ML estimates for real and hypothetical materials (not calculations).

Na₃Ba₃GaP₄(112̄1) slab [#186] by ML-r²SCAN+rVV10 → IP 2.6 eV